* Pm-3m ScAl3(100) on I-42m Cu2HgGeS4(110): ML-r²SCAN+rVV10 with HSE06 band edges (remark: this method failed a lab check) Schottky barrier Φn 0.28 eV